These calculated values have been blurred a little, so none is exact

approximate HSE06 gives Li on Ga's site next to Mn on Ga's site in wurtzite GaN a location of ε(0/-1) above the valence band edge of 0.7 eV. approximate HSE06 predicts that substitutional Hf on the Al site paired with a vacancy on the Al sublattice at nearest-neighbour distance in wurtzite AlN has a +1/0 level relative to the VBM of 0.67 eV. approximate HSE06 predicts that Al replacing a Si atom in β-Si3N4 has a 0/-1 charge-state transition energy above the VBM of 0.44 eV. approximate HSE06 gives one Li atom in an interstitial position and Sr occupying one Hf site on neighbouring sites in monoclinic HfO2 in P21/c (remark: the host may rearrange around Sr_Hf–Li_i(+2); a lower state of Sr_Hf–Li_i(+2) may be missing; the host may rearrange around Sr_Hf–Li_i(+1)) a ε(+2/+1) − E_V of 0.08 eV. approximate HSE06 gives the C_Al-Zr_Al complex in sapphire (Al2O3) (remark: C_Al–Zr_Al(-3) has rearranged away from the named sites; the host may rearrange around C_Al–Zr_Al(-3); C_Al–Zr_Al(-4) has rearranged away from the named sites; the host may rearrange around C_Al–Zr_Al(-4)) a -3/-4 level, VBM-referenced of 6.44 eV. approximate HSE06 predicts that beryllium substituting for silicon beside beryllium at a silicon site in 4H-SiC (remark: Be_Si–Be_Si can rearrange into a lower defect) has an energy of the -1/-2 transition above the valence band top of 1.61 eV. approximate HSE06 gives a complex of a La atom occupying a Hf site and substitutional Sc on the Hf sublattice in HfZrO4 in Pc (an ordered alloy) (remark: the host may rearrange around La_Hf–Sc_Hf(+2); the host may rearrange around La_Hf–Sc_Hf(+1)) a E(+2/+1) − E_VBM of 0.19 eV. approximate HSE06 gives S on Si's site next to interstitial N in diamond cubic Si in Fd-3m (remark: at or just beyond a band edge in HSE06) a transition level above valence band (0/-1) of 0.48 eV.